A fitted model's guesses for real and hypothetical materials (not calculations).

When YFeMg2 (P4/mmm) is calculated with ML-DFT-r2SCAN, the shear modulus μ is 27.5 GPa.

When Li3CoPt4 (Im-3m) is calculated with ML-DFT-r2SCAN, the plasma frequency is 6.04 eV.